A fitted model's guesses for known or invented materials (not simulated directly)

Ba4RuTiNb3O15 (Cc) was studied in ML-r2SCAN with spin–orbit coupling, where its conduction spin splitting coefficient α equals 0.0779 eV Å.

Within ML-r2SCAN with spin–orbit coupling, ordered MgTe<sub>0.25</sub>Se<sub>0.5</sub>S<sub>0.25</sub> (P-4m2) is found to have a conduction spin splitting coefficient α of 0.0675 eV Å.

Li<sub>6</sub>Si<sub>5</sub>Ag<sub>4</sub>Hg<sub>5</sub>Te<sub>15</sub>Se<sub>5</sub> (Cm) was studied in ML-r2SCAN with spin–orbit coupling, where its conduction spin splitting coefficient α equals 0.3873 eV Å.

Within ML-r2SCAN with spin–orbit coupling, Li<sub>2</sub>YLaF<sub>8</sub> (P2/m) is found to have a conduction spin splitting coefficient α of 0.0000 eV Å.